All results below come from a machine-learned surrogate that estimates what the named method would give; none is a calculation or measurement. Some random noise has been added.

In this work, the relaxed separation energy per unit area for the Au(001)/TiN(001) interface after the addition of an amount of N equivalent to 0.30 ML (remark: this method has passed no lab check, and failed one on pairs that react) at the ML-estimated r2SCAN+rVV10 level is about 1.3 J/m^2.
The value we adopt for the ML-estimated DFT-r2SCAN segregation energy (final minus initial energy as the dopant leaves the semiconductor interior for the best interface site) of the Ge-on-Si substitution at the interface of Si(001) with an overlayer of Gd (remark: an idealized interface) is -0.04 eV.
The binding energy (positive if they attract) (between neutral defects) obtained with ML-estimated DFT-HSE06 for a nearest-neighbor Hf_Ge–Al_i pair in diamond-cubic germanium is 2.9 eV.
The ML-estimated DFT-HSE06 data give the binding energy of the complex for neutral defects (positive if bound) for the Br_Si–Sc_i center in zinc blende Si0.5Ge0.5 (modeled as an ordered alloy) as 2.36 eV.
ML-estimated DFT-HSE06 | Nb on Si's site next to interstitial Pd in diamond cubic Si (Fd-3m) | pairing energy (neutral defects, positive = bound) | 2.0 eV
In the case of zinc replacing germanium complexed with zinc replacing germanium in zinc-blende Si<sub>0.5</sub>Ge<sub>0.5</sub> (ordered alloy structure), the binding energy (positive if they attract) (between neutral defects) from ML-estimated DFT-HSE06 is 0.5 eV.
The ML-estimated DFT-r2SCAN data give the best-site segregation energy for Be substituting for Si at the interface that Si(110) forms with TaV2 (relaxed from COD 1527465) (remark: an idealized interface) as about -2.4 eV.
Note that the ML-estimated DFT-r2SCAN separation energy per unit area (after relaxation, impurity kept on the side that minimizes the energy) for Pt(001) on WO3(010) with a sheet density of 9.0e14 C atoms per cm² where the two meet (remark: not checked against measurements) is 0.37 J/m^2.
For a system consisting of an interstitial Cl atom at an interface site in the LaZn5 (relaxed from COD 2233312)/Ge(001) stack (remark: an idealized interface), the ML-estimated DFT-r2SCAN interfacial segregation energy is about -3.4 eV.
The ML-estimated r2SCAN+rVV10 data give the film-substrate work of separation (including relaxation, with the impurity remaining on the surface where it is more stable) for Pd(001) in contact with SrMoO3(110) across an interface containing N at a dose of 4.5e14 cm^-2 (remark: this method has passed no lab check, and failed one on pairs that react) as 1.90 J/m^2.
At the ML-estimated DFT-r2SCAN level, the work of separation for the Ag(001)/MgF2(110) junction incorporating C at 4.0 atoms per nm² (remark: not checked against measurements) is about 0.0 J/m^2.
For substitutional Sn on the Si site at the buried interface of ZrB12-covered Si(110) (remark: an idealized interface), we find the ML-estimated DFT-r2SCAN interfacial segregation energy to be -0.27 eV.
If ML-estimated DFT-HSE06 is used for the 1NN complex of one Pd atom in place of a host W atom with substitutional Cd on the W site in single-layer WS2, the resulting pair binding energy (energy of the isolated neutral defects minus that of the neutral pair) is about 1.0 eV.
The ML-estimated DFT-HSE06 value of the binding energy Eb (neutral defects, positive means attraction) for a copper–vacancy defect pair (CuZr–VHf) in ordered Hf0.5Zr0.5O2 (#7, ordered alloy) is about -0.01 eV.
Applied to Pt(111) bonded to YF3(010) with F at an areal density of 10.8 nm^-2 in between (remark: not checked against measurements), ML-estimated DFT-r2SCAN gives the work of separation after relaxation as about 0.4 J/m^2.
In ML-estimated DFT-r2SCAN, the minimum segregation energy (interface minus semiconductor interior, at the most favourable site) associated with P on a host lattice site at the interface that Si(110) forms with PtGe2 (CaCl2 type) (remark: an idealized interface) is -1.6 eV.
